These calculated values have been blurred a little, so none is exact.

We report the approximate hybrid DFT (HSE06) binding energy E_b for Ga_Cd• + Na_Cd′ → (Ga_Cd–Na_Cd)× (positive if bound) for the Na_Cd-Ga_Cd associate in CdTe as about 0.4 eV.
System: a Zr (0001)/ZrSiSe (001) stack; functional: approximate r2SCAN+rVV10; work of separation: 2.1 J/m².
The E_v(Ga₃PO₇) - E_v(Si) obtained with approximate r2SCAN+rVV10 with HSE06 band edges for R3m Ga3PO7(11-20) on Fd-3m Si(111) is about -3.13 eV.
With the approximate hybrid DFT (HSE06) functional, the binding energy E_b for neutral defects (positive if bound) for O on P's site next to O on P's site in zinc-blende GaP (F-43m) (remark: the host may rearrange around O_P–O_P(0)) works out to about 1.36 eV.
As for substitutional B on Si site 2 of plane 2, with 4 Si nearest neighbors, in sample 1 of an amorphous Ni₀.₅₀Si₀.₅₀ contact to Si, the electron barrier height shift with approximate r2SCAN (VASP, relaxed) comes out at 0.40 eV.
For the Al_B-Al_B associate in h-BN (#194) (remark: Al_B–Al_B(0) has rearranged away from the named sites), we find the approximate DFT (r2SCAN) donor level (+/0) above E_v to be 0.14 eV.
Approximate r2SCAN (VASP, relaxed) E_seg (bulk → site) for the Al impurity occupying Si site 5 in the amorphous Ti₀.₅₀Si₀.₅₀ contact film on Si (sample 6, neighbouring atoms: 6 Ti and 2 Si): about -0.4 eV.
When a (10-12) grain boundary in Ru with O in hole 3 is treated with approximate r2SCAN (Ansatz, on a learned potential's structure, mesh ang: 32), the mean segregation energy ΔE_seg per point defect is about -0.41 eV.
Using approximate DFT (r2SCAN), we find that the metastable transition level (4+/3+) above E_v for the F_O-C_O associate in cubic In₂O₃ is about 1.2 eV.
